Machine-learning estimates.

With ML-r²SCAN+rVV10, we obtain for amorphous Si48Al40La12 oxide (remark: a learned potential made the glass) a formation energy of -3.16 eV/atom.